# Output of a DFT surrogate for possibly hypothetical materials

Within ML-r2SCAN+rVV10, the ZrSiTe–SnO monolayer interface is found to have a unrelaxed work of separation of 0.39 J/m².
Within ML-r2SCAN+rVV10, the Ru (0001)–SnSe₂ monolayer interface is found to have a unrelaxed work of separation of 5.22 J/m².
Within ML-r2SCAN+rVV10, the NiAl (110)–GaTe monolayer interface is found to have a unrelaxed work of separation of 0.54 J/m².
Within ML-r2SCAN+rVV10, the PdBi₂–SnSe monolayer interface is found to have a unrelaxed work of separation of 0.46 J/m².
the Au (111)–PtTe₂ monolayer interface was studied in ML-r2SCAN+rVV10, where its unrelaxed work of separation equals 0.94 J/m².
the Pd (100)–BiOCl monolayer interface was studied in ML-r2SCAN+rVV10, where its unrelaxed work of separation equals 0.77 J/m².
the Ni (100)–SnS monolayer interface was studied in ML-r2SCAN+rVV10, where its unrelaxed work of separation equals 2.76 J/m².
the HfN (100)–MoSSe monolayer (S side down) interface was studied in ML-r2SCAN+rVV10, where its unrelaxed work of separation equals 1.66 J/m².
the CoSi₂ (111)–Bi₂Se₃ monolayer interface was studied in ML-r2SCAN+rVV10, where its unrelaxed work of separation equals 0.40 J/m².
Within ML-r2SCAN+rVV10, the CuZn (110)–BiOI monolayer interface is found to have a unrelaxed work of separation of 0.34 J/m².
Within ML-r2SCAN+rVV10, the Pd (111)–BiOCl monolayer interface is found to have a unrelaxed work of separation of 0.61 J/m².
the TiN (110)–TiS₃ monolayer interface was studied in ML-r2SCAN+rVV10, where its unrelaxed work of separation equals 2.75 J/m².